Learned estimates of DFT results (not first-principles results).

ML-r²SCAN run on AsCuPd (space group #107) finished: ε2^inter(0.5 eV) = 33.2